Surrogate-model predictions

{"compound": "Pt(001) on MoB(112) (α-MoB structure)", "method": "ML-predicted r2SCAN+rVV10", "remark": "this method has passed no lab check, and failed one on pairs that react", "interfacial cleavage energy [J m⁻²]": 4.59}
{"compound": "Pnma ZrPtGe(001) on C2/c LaNbO4(22-1)", "method": "ML-predicted r2SCAN+rVV10", "remark": "this method failed a lab check: work of separation", "work of separation (WoS) [J m⁻²]": 1.59}
{"compound": "Fm-3m K2PtCl6 (110) on top of F-43m AlAs (110)", "method": "ML-predicted r2SCAN+rVV10", "work of separation (WoS) [J m⁻²]": 0.51}
{"compound": "Fm-3m Rh (110) on top of P6/mmm ThNi2 (10-11)", "method": "ML-predicted r2SCAN+rVV10", "work of separation (WoS) [J m⁻²]": 4.77}
{"compound": "Fm-3m Pd(100) on R-3m KLaS2(10-14)", "method": "ML-predicted r2SCAN+rVV10", "remark": "this method failed a lab check: work of separation", "work of separation (WoS) [J m⁻²]": 1.51}
{"compound": "I-4 Cu2ZnSnS4(100) on P4/nmm BiOF(001)", "method": "ML-predicted r2SCAN+rVV10", "work of separation (WoS) [J m⁻²]": 0.28}
{"compound": "Pmc21 AlInN2 (100) [wurtzite (11-20)] on top of R-3m CaCN2 (01-12)", "method": "ML-predicted r2SCAN+rVV10", "work of separation (WoS) [J m⁻²]": 0.97}
{"compound": "Fm-3m YB12(110) on P63mc AlN(11-20)", "method": "ML-predicted r2SCAN+rVV10", "remark": "this method failed a lab check: work of separation", "work of separation (WoS) [J m⁻²]": 3.1}
{"compound": "Pm-3m LaZn (100) on top of P63mc ZnO (10-10)", "method": "ML-predicted r2SCAN+rVV10", "remark": "this method failed a lab check: work of separation", "work of separation (WoS) [J m⁻²]": 2.05}
{"compound": "Fm-3m Pd (110) on top of Pm-3m TiIr3 (100)", "method": "ML-predicted r2SCAN+rVV10", "work of separation (WoS) [J m⁻²]": 4.67}
{"compound": "Pnma PbCl2 (001) on top of C2/c BiVO4 (010)", "method": "ML-predicted r2SCAN+rVV10", "work of separation (WoS) [J m⁻²]": 0.42}
{"compound": "Pm-3m PrCd (111) on top of Fd-3m Si (100)", "method": "ML-predicted r2SCAN+rVV10", "remark": "this method failed a lab check: work of separation", "work of separation (WoS) [J m⁻²]": 2.73}